Surrogate-model predictions

Fm-3m AgBr (100) on top of R-3m Sr2NBr (0001) by ML-estimated r2SCAN+rVV10 -> work of interfacial separation 0.58 J m-2
P6/mmm YSi2 (11-20) on top of Immm V3B4 (112) by ML-estimated r2SCAN+rVV10 -> work of interfacial separation 2.72 J m-2
I4/m Nb21S8 (110) on top of Pm-3m ZrRu (110) by ML-estimated r2SCAN+rVV10 -> work of interfacial separation 3.72 J m-2
P-3m1 Ba5Nb4O15(0001) on R-3m MgAl2Se4(0001) by ML-estimated r2SCAN+rVV10 -> work of interfacial separation 0.28 J m-2
P6/mmm NbAu2 (11-20) on top of I4/mcm Hf2Si (101) by ML-estimated r2SCAN+rVV10 -> work of interfacial separation 3.76 J m-2
Fm-3m LaP (100) on top of P63/mmc BaAgP (10-10) by ML-estimated r2SCAN+rVV10 -> work of interfacial separation 1.02 J m-2
I4/mcm Mo2B (001) on top of P4/nmm LaSF (101) by ML-estimated r2SCAN+rVV10 (remark: this method failed a lab check: work of separation) -> work of interfacial separation 2.04 J m-2
Fm-3m Cu (110) on top of Fm-3m InTe (111) by ML-estimated r2SCAN+rVV10 -> work of interfacial separation 1.64 J m-2
Pm-3m Cu3Au (100) on top of Pm-3m LaPb3 (100) by ML-estimated r2SCAN+rVV10 -> work of interfacial separation 2.12 J m-2
I4/mcm CoSn2(100) on Fm-3m Pt(110) by ML-estimated r2SCAN+rVV10 -> work of interfacial separation 3.87 J m-2
Pm-3m YPt3 (111) on top of P-3m1 Ti2O (01-11) by ML-estimated r2SCAN+rVV10 -> work of interfacial separation 3.5 J m-2
P-3m1 Ta2C (01-11) on top of Fm-3m NbN (100) by ML-estimated r2SCAN+rVV10 -> work of interfacial separation 2.86 J m-2
P-3m1 Ti2O (10-10) on top of R-3c GaF3 (01-12) by ML-estimated r2SCAN+rVV10 (remark: this method failed a lab check: work of separation) -> work of interfacial separation 3 J m-2
P6/mmm NbB2 (10-11) on top of R-3 CaSnO3 (01-12) by ML-estimated r2SCAN+rVV10 (remark: this method failed a lab check: work of separation) -> work of interfacial separation 1.34 J m-2
F-43m InP (111)B on top of P-3m1 MgO2H2 (0001) by ML-estimated r2SCAN+rVV10 -> work of interfacial separation 0.61 J m-2
Pnnm PtGe2 (110) on top of Pm-3m YPd3 (110) by ML-estimated r2SCAN+rVV10 -> work of interfacial separation 3.09 J m-2